cubic Ir(111)/rhombohedral NaLuS₂(101̄4) junction, coincidence cell 2
functional: ML-r2SCAN+rVV10
remark: this method failed a lab check
work of separation: 1.50 J/m²

orthorhombic ordered Cd₀.₈Hg₀.₂O(110) surface [Cmc2₁, #36]
functional: ML-r2SCAN+rVV10
surface energy: 0.93 J/m²

c-BN(001) covered by Sc₅Sn₃
functional: ML-r2SCAN with HSE06 band edges
remark: this method failed a lab check
electron barrier: 3.10 eV

cubic GdLiFr₂I₆ [Fm3̄m, #225]
functional: ML-r2SCAN+rVV10
hole mass: 1.12 m_e

triclinic V₂Ba₂O₇ [P1̄, #2], Ba vacancy diffusion, ion charge: 2, path: the easiest
functional: ML-r2SCAN on a learned potential's paths
migration barrier: 1.26 eV

cubic ScN(100)/rhombohedral Bi(0001) junction
functional: ML-r2SCAN+rVV10
remark: this method failed a lab check
work of separation: 0.51 J/m²

CaSnI2Br2 [P2/m]
functional: ML-HSE06 hybrid DFT
predicted band gap: 3.04 eV

monoclinic Cr₃P₂O₈(100) surface [P2₁/c, #14], from the bulk band edges
functional: ML-r2SCAN+U
ionization energy: 5.16 eV